These calculated values have been blurred a little, so none is exact

Crystal, System, Method, Transition level below conduction band (+1/0) [eV]
ferroelectric orthorhombic hafnium oxide, Ta–La complex (Ta_Hf–La_Hf), approximate DFT-HSE06, 6.27